Mn2Rh5Se4 (Fmmm) was studied in ML-PBEsol, where its crystallographic density Dx equals 8.85 g/cm^3.